# Properties predicted by machine learning for real and hypothetical materials (not first-principles results)

Q: What does ML-DFT-r2SCAN give for La₃MnAl₃Ga₂ in P6̄2m, #189?
A: The ω_p is 2.00 eV.

Task: estimate the ML-HSE06 + SOC result for the In₀.₀₆₂₅Al₀.₉₃₇₅As₀.₆₈₇₅P₀.₃₁₂₅–In₀.₇₅Ga₀.₂₅As₀.₁₂₅P₀.₈₇₅ heterointerface on a (001) AlAs substrate (remark: this method failed a lab check).
Answer: ΔE_c (In₀.₇₅Ga₀.₂₅As₀.₁₂₅P₀.₈₇₅ relative to In₀.₀₆₂₅Al₀.₉₃₇₅As₀.₆₈₇₅P₀.₃₁₂₅) -0.19 eV

Task: estimate the ML-PBEsol + SOC result for HfGe in Pnma.
Answer: intrinsic resistivity at 300 K 29.7 μΩ·cm

Q: What does ML-r2SCAN+rVV10 give for Sr₆BiSb₂P in P2₁/c, #14?
A: The effective mass of a hole (m*_h) is 2.24 m₀.

Task: estimate the ML-DFT-r2SCAN result for Na2CeUO6 in R-3.
Answer: effective mass of a hole (m*_h) 2.33 m₀

Q: What does ML-r2SCAN+rVV10 with HSE06 band edges give for monolayer α-In2Se3 (tetrahedral In down) on Sn(101) (remark: this method failed a lab check)?
A: The n-type Schottky barrier height is 0.32 eV.

Q: What does ML-DFT-r2SCAN give for amorphous As70Al21Ti9 oxide (remark: a learned potential made the glass)?
A: The formation energy is -2.23 eV atom⁻¹.

Task: estimate the ML-DFT-r2SCAN result for Ba₄Sr₃Ag in R3m, #160.
Answer: heat of formation -0.04 eV atom⁻¹

Q: What does ML-r2SCAN with hybrid band edges give for amorphous Hf0.6Ba0.4O1.6 on monolayer WS2 (remark: a learned potential made the glass; this method failed a lab check)?
A: The conduction band offset (Hf₀.₆Ba₀.₄O₁.₆ relative to WS₂) is 3.12 eV.

Q: What does an ML model of a dielectric-dependent hybrid + SOC give for SrSnO3/Ca0.5Pb0.5ZrO3 on PbZr0.5Hf0.5O3(001) (remark: this method failed a lab check)?
A: The ΔE_c (Ca₀.₅Pb₀.₅ZrO₃ relative to SrSnO₃) is 1.82 eV.

Q: What does ML-r2SCAN+U give for Ni₁₆HfZr₁₅O₄₈ in P1, #1?
A: The incompressibility is 188 GPa.

Q: What does ML-DFT-HSE06 give for the (20-1) surface of Na5PaS5 in C2/m (from the bulk band edges)?
A: The E_vac − E_VBM is 5.09 eV.

Task: estimate the ML-DFT-r2SCAN result for Eu₄Fe₆Ir₁₂Pb₂Au₉ in P4mm, #99.
Answer: heat of formation -0.28 eV atom⁻¹

Task: estimate the ML-r2SCAN+rVV10 result for a neutral tellurium monovacancy in TmTe₂ in C2/m, #12 (Te-rich).
Answer: defect formation enthalpy ΔH_f 0.74 eV

Task: estimate the ML-r2SCAN with HSE06's shift result for amorphous Sb₃₃Te₂₀Se₄₇ (at.%) (remark: a learned potential made the glass; this method failed a lab check).
Answer: estimated Tauc band gap 0.98 eV

Q: What does ML-r2SCAN+rVV10 give for amorphous Ga₂O₃–ZrO₂–ZnO–TiO₂ (29.9 mol% Ga₂O₃, 26 mol% ZrO₂, 22.1 mol% ZnO, 22.1 mol% TiO₂) (remark: a learned potential made the glass)?
A: The Young's modulus E is 112 GPa.

Q: What does ML-DFT-PBEsol give for copper magnesium tin sulfide (Cu₂MgSnS₄) in Pm, #6?
A: The intrinsic resistivity at 300 K is 63 μΩ·cm.

Task: estimate the ML-DFT-r2SCAN result for FrCs₇SrCa₇H₂₄ in R3̄m, #166.
Answer: static dielectric constant κ 9.6

Q: What does ML-DFT-r2SCAN give for Ti₉NbMo₃Rh₂ in Pm, #6?
A: The intrinsic resistivity at 300 K is 76 μΩ·cm.

Task: estimate the ML-r2SCAN+rVV10 with HSE06 band edges result for rhombohedral InSe(0001) covered by tetragonal LaCuOS(001).
Answer: ΔE_v (LaCuOS relative to InSe) 0.84 eV

Task: estimate the ML-r2SCAN, quasi-harmonic to first order result for Ac3Au3Sb4 in I-43d.
Answer: r2SCAN-calculated average linear thermal expansivity at T = 300 K 14.2 10⁻⁶/K

Task: estimate the ML-r2SCAN, quasi-harmonic to first order result for Nb3GaC2 in P63/mmc.
Answer: r2SCAN-calculated average linear thermal expansivity at T = 300 K 6.5 10⁻⁶/K

Q: What does ML-HSE06 + SOC give for GaAs0.875P0.125/In0.0625Ga0.9375As on GaAs(001) (remark: this method failed a lab check)?
A: The ΔE_v (GaAs₀.₈₇₅P₀.₁₂₅ relative to In₀.₀₆₂₅Ga₀.₉₃₇₅As) is -0.07 eV.

Q: What does an ML model of a learned potential give for amorphous Ge₃₃As₄₂Te₇Se₁₈ (at.%)?
A: The specific mass is 4.79 g cm⁻³.